amorphous tin indium oxide (In/(Sn+In) = 0.36) by ML-r2SCAN+rVV10 (remark: a learned potential made the glass) => Young's modulus 121 GPa
a-P<sub>0.86</sub>N<sub>0.14</sub> (density 2.393 g/cm³) by ML-r2SCAN+rVV10 (remark: a learned potential made the glass) => Young's modulus 82 GPa
amorphous Cu52Nb32Ge16 oxide by ML-r2SCAN+rVV10 (remark: a learned potential made the glass) => Young's modulus 72 GPa
a-S<sub>0.48</sub>Se<sub>0.28</sub>Ge<sub>0.12</sub>Sb<sub>0.12</sub> by ML-r2SCAN+rVV10 (remark: a learned potential made the glass) => Young's modulus 14.5 GPa